Estimated by a model fitted to DFT

m-HfO2, Sc on the Hf site beside Br in place of one O atom
functional: ML-predicted HSE06
binding energy (positive if they attract) (Br_O(-1) + Sc_Hf(-1) → Br_O–Sc_Hf(-2)): 0.35 eV

4H-SiC in P63mc, scandium in place of one carbon atom beside antimony in place of one carbon atom
functional: surrogate HSE06
reaction energy gain for Sb_C(+1) + Sc_C(+2) → Sb_C–Sc_C(+3): 0.02 eV

diamond cubic Si in Fd-3m, Ge on the Si sublattice with the Ag_Si substitutional defect as its nearest neighbour
functional: ML-predicted HSE06
fixed-charge binding energy (q = -1): 0.11 eV